Estimated by a model fitted to DFT

According to surrogate HSE06, As on N's site next to interstitial Al in wurtzite AlN (remark: shallow levels aren't counted) has a CBM-referenced depth of ε(+3/+1) of 2.11 eV.
At the ML-predicted HSE06 level, Cl on N's site next to O on N's site in wurtzite GaN (space group P63mc) shows a complex binding energy with E_F at mid-gap of -0.82 eV.
According to estimated HSE06, vacancy-assisted Mo on Si sites (with V_Si) in charge state +2 in 3C-SiC has a hopping barrier for long-range diffusion of 6.01 eV.
According to estimated HSE06, a vacancy on the Sn sublattice and Si on the Sn sublattice side by side in alpha-SnO (space group P4/nmm) has a binding energy (positive if they attract) (Fermi level at the valence band's top) of 0.5 eV.
At the surrogate HSE06 level, one Se atom in place of a host O atom as a nearest neighbour of Sr at a site normally held by Hf in monoclinic HfO2 (remark: shallow levels aren't counted) shows a depth of the +2/0 level below the CBM of 3.82 eV.
At the ML-HSE06 level, a complex of C in place of one Ga atom and Hf at a Ga site in β-Ga2O3 shows an energy released by the reaction C_Ga(+1) + Hf_Ga(+1) + 2 e⁻ → C_Ga–Hf_Ga(0) of 0.39 eV.
According to ML-estimated HSE06, Ga at a Se site paired with Mg in place of one W atom in bulk 2H-WSe2 has a pair binding energy at total charge 0 of 1.34 eV.
At the ML-HSE06 level, a single B atom replacing Hf as a nearest neighbour of I on the O sublattice in HfSiO4 (space group I41/amd) (remark: shallow levels aren't counted) shows a transition level above valence band (+3/+2) of 0.47 eV.
According to surrogate HSE06, interstitial nitrogen beside arsenic at a zirconium site in m-ZrO2 has a binding energy (positive if they attract) (As_Zr(+1) + N_i(+3) + h⁺ → As_Zr–N_i(+5)) of 0.63 eV.
At the ML-HSE level, F on P's site next to interstitial vanadium (V, which isn't a vacancy) in zinc-blende InP (space group F-43m) shows a binding energy of the complex (Fermi level at the valence band maximum, energy released on pairing) of -1.01 eV.
At the ML-estimated HSE06 level, B occupying one Hf site directly beside Ti substituting for Zr in Hf0.5Zr0.5O2 in hafnia's polar orthorhombic form, with Hf and Zr in alternate (001) planes (remark: shallow levels aren't counted) shows a E_C − ε(+2/+1) of 4.95 eV.
At the estimated HSE06 level, a Fe atom occupying an Al site paired with a vacant O site in α-Al2O3 (space group R-3c) (remark: shallow levels aren't counted) shows a position of the +3/+2 level above the VBM of 0.15 eV.
According to ML-estimated HSE06, S at an O site paired with Sc at a Zn site in zincite (ZnO) has a charge-conserving binding energy for S_O(0) + Sc_Zn(+1) → S_O–Sc_Zn(+1) of -0.22 eV.
At the surrogate HSE06 level, a Mo_Si substitution paired with zinc substituting for silicon in ZrSiO4 (space group I41/amd) shows an energy released by the reaction Mo_Si(+1) + Zn_Si(-2) → Mo_Si–Zn_Si(-1) of 0.8 eV.
At the ML-predicted r2SCAN level, substitutional P on the As sublattice diffusing with a As vacancy in charge state +3 in GaAs (space group F-43m) (zinc-blende) shows an activation energy for migration of 2.02 eV.
At the ML-HSE06 level, Sc substituting for Si adjacent to one Te atom in place of a host N atom in β-Si3N4 shows a binding energy of the neutral pair of 5.36 eV.